intermetallic Ca10La16Mg2Bi [Immm] by ML-r2SCAN+rVV10 → intraband plasma frequency 1.5 eV
nickel vanadium telluride NiV2Te5 [Cmcm] by ML-r2SCAN+rVV10 → intraband plasma frequency 1.4 eV
strontium iridium copper nitride Sr2IrCuN [P4/mmm] by ML-r2SCAN → intraband plasma frequency 4.6 eV
intermetallic Ag5Zn6Al [C2/m] by ML-r2SCAN → intraband plasma frequency 7.9 eV
intermetallic Pd5Ga2 [C2/c] by ML-r2SCAN → intraband plasma frequency 4.0 eV
Al3Zn2SnPd9 [C2/m] by ML-r2SCAN → intraband plasma frequency 5.4 eV
La4Cr2SeS [Imma] by ML-r2SCAN+rVV10 → intraband plasma frequency 1.8 eV
barium iridium phosphide BaIr2P2 [Pbam] by ML-r2SCAN → intraband plasma frequency 2.7 eV
manganese niobium sulfide Mn3NbS8 [R-3m] by ML-r2SCAN → intraband plasma frequency 1.8 eV
intermetallic ScAl5Ru6 [P3m1] by ML-r2SCAN → intraband plasma frequency 5.2 eV
Ni4O7F [P21] by ML-r2SCAN+U → intraband plasma frequency 0.6 eV
Zn2CuSnBiIr2Pd [C2/m] by ML-r2SCAN → intraband plasma frequency 4.8 eV